Machine-learning estimates, not calculations

* film of titanium carbide (100) (Fm-3m) on boron subarsenide (0001) (R-3m): ML-predicted r²SCAN+rVV10 (remark: this method failed a lab check: work of separation) interface separation energy 2.72 J m⁻²
* P63/mmc Er(10-10) on P4mm BaTiO3(100): ML-predicted r²SCAN+rVV10 (remark: this method failed a lab check: work of separation) interface separation energy 3.07 J m⁻²
* P-3m1 ZrS2(0001) on P63/m Si3N4(0001): ML-predicted r²SCAN+rVV10 interface separation energy 0.81 J m⁻²
* film of copper (110) (Fm-3m) on zinc sulfide (111)B (F-43m): ML-predicted r²SCAN+rVV10 (remark: this method failed a lab check: work of separation) interface separation energy 1.62 J m⁻²
* film of CsAgO (101) (I4/m) on tantalum(V) nitride (001) (Cmcm): ML-predicted r²SCAN+rVV10 interface separation energy 1.39 J m⁻²
* film of CoPt (101) (P4/mmm) on sodium sulfide (111) (Fm-3m): ML-predicted r²SCAN+rVV10 (remark: this method failed a lab check: work of separation) interface separation energy 0.58 J m⁻²
* film of magnesium (10-10) (P63/mmc) on CoSn (20-21) (P6/mmm): ML-predicted r²SCAN+rVV10 interface separation energy 1.84 J m⁻²
* P4132 Ta3Al2C(110) on Pm-3m SrZrO3(110): ML-predicted r²SCAN+rVV10 (remark: this method failed a lab check: work of separation) interface separation energy 2.2 J m⁻²
* P-6m2 WC(10-10) on Pm-3m ErMg(111): ML-predicted r²SCAN+rVV10 interface separation energy 3.62 J m⁻²
* film of MgCu2 (100) (Fd-3m) on NbAu2 (10-10) (P6/mmm): ML-predicted r²SCAN+rVV10 interface separation energy 3.48 J m⁻²
* film of LaMg3 (110) (Fm-3m) on copper (100) (Fm-3m): ML-predicted r²SCAN+rVV10 interface separation energy 2.6 J m⁻²
* P-4m2 Si3Ge(112) [diamond structure (110)] on Pbam Bi2Al4O9(100): ML-predicted r²SCAN+rVV10 interface separation energy 1.03 J m⁻²
* film of tin (100) (I41/amd) on calcium zirconate (001) (Pnma): ML-predicted r²SCAN+rVV10 (remark: this method failed a lab check: work of separation) interface separation energy 0.68 J m⁻²
* P63/mmc Co(10-10) on Pm-3m UO3(110): ML-predicted r²SCAN+rVV10 (remark: this method failed a lab check: work of separation) interface separation energy 1.88 J m⁻²
* film of Cr3C (011) (Pnma) on Bi2GeO5 (110) (Cmc21): ML-predicted r²SCAN+rVV10 (remark: this method failed a lab check: work of separation) interface separation energy 2.54 J m⁻²
* I4/mmm WSi2(110) on P63mc CdSe(0001)A: ML-predicted r²SCAN+rVV10 (remark: this method failed a lab check: work of separation) interface separation energy 1.52 J m⁻²